These calculated values have been blurred a little, so none is exact.

The predicted electron barrier from PbI2 into SnSe for SnSe on PbI2, using approximate r²SCAN+rVV10 with HSE06 band edges, is 1.36 eV.
Here the ΔE (interstitial in Ge bulk minus main interface site) for Br as an interstitial at the interface of Si0.5Ge0.5 on Ge(001) (1.55×10¹⁴ per cm²) (remark: the alloy is an ordered stand-in) is given by approximate DFT-HSE06 as about 0.1 eV.
If approximate DFT-r2SCAN is used for the Zn_In-Vac_In complex in InP (remark: Zn_In–v_In can rearrange into a lower defect), the resulting metastable (-1/-2) charge transition level above the VBM is about 1.00 eV.
We report the approximate r²SCAN+rVV10 reversible work per unit area to separate the interface into two free surfaces for Tl(0001) on WSi2(110) (molybdenum disilicide structure) as 1.45 J m-2.
What does approximate DFT-HSE06 give for the interface segregation energy with respect to a bulk-like site in GaN of substitutional Sn on the Al or Ga site at the Al0.25Ga0.75N/GaN(0001) heterointerface (areal density 2.85 × 10¹⁴ cm⁻²)? about 0.04 eV.
Using approximate DFT-r2SCAN, we find that the minimum energy found with respect to the nearest pair for charge +1 and defect–defect distance 4.29 Å for the S_O-Si_Ga complex in monoclinic Ga2O3 is about -0.65 eV.
Property: p-type Schottky barrier; system: ZrPt3 deposited on AlGaN2(10-10) (remark: this method failed its lab check); approximate r²SCAN with HSE06 band edges value: about 2.01 eV.
For the F_O-Vac_O complex in monoclinic O2Zr (P21/c), we find the approximate DFT-r2SCAN minimum energy found with respect to the nearest pair for charge +3 and defect–defect distance 4.03 Å to be about -0.07 eV.
The table lists the approximate DFT-r2SCAN migration barrier in all three dimensions for N migration by the interstitial mechanism in AlAs (F-43m, zinc-blende, charge -1) as 2.1 eV.
Applied to the Mo0.5W0.5Te2/MoSTe vdW heterojunction, approximate r²SCAN+rVV10 with HSE06 band edges gives the electron barrier from MoSTe into Mo0.5W0.5Te2 as about -0.7 eV.
